Machine-learning estimates, not calculations

zinc-blende ZnS (F-43m, #216), oxygen in an interstitial position complexed with chlorine in an interstitial position
functional: ML-estimated HSE06
binding energy (isolated defects minus complex) for (Cl_{i}–O_{i})[3−] from Cl_{i}[−] + O_{i}[2−]: -0.42 eV

Si, iron in an interstitial position complexed with a titanium substitutional
functional: surrogate HSE06
binding energy (isolated defects minus complex) for (Ti_{Si}–Fe_{i})[+] from Ti_{Si}[0] + Fe_{i}[+]: 0.31 eV

α-Al2O3 (R-3c), Ca on Al's site next to interstitial O
functional: ML-estimated HSE06
binding energy (isolated defects minus complex) for (Ca_{Al}–O_{i})[−] from Ca_{Al}[−] + O_{i}[0]: 0.65 eV

zinc-blende InP (F-43m), Cd on In's site next to Nb on In's site
functional: ML-predicted HSE06
binding energy (isolated defects minus complex) for (Cd_{In}–Nb_{In})[−] from Cd_{In}[−] + Nb_{In}[0]: 0.05 eV

C (Fd-3m, #227), nitrogen in an interstitial position complexed with a vacancy
functional: ML-estimated HSE06
binding energy (isolated defects minus complex) for (Va_{C}–N_{i})[0] from Va_{C}[0] + N_{i}[0]: 6.55 eV

cubic Y2O3 (Ia-3, #206), beryllium in an interstitial position complexed with a vacant yttrium site
functional: ML-predicted HSE06
binding energy (isolated defects minus complex) for (Va_{Y}–Be_{i})[−] from Va_{Y}[3−] + Be_{i}[2+]: 3.52 eV

rutile SnO2, vacant oxygen site complexed with carbon on the tin site
functional: ML-HSE06
binding energy (isolated defects minus complex) for neutral pair from neutral constituents: 1.18 eV

β-Ga2O3 (C2/m, #12), zirconium on the gallium site complexed with zirconium on the gallium site
functional: estimated HSE06
binding energy (isolated defects minus complex) for (Zr_{Ga}–Zr_{Ga})[2+] from Zr_{Ga}[+] + Zr_{Ga}[+]: -0.31 eV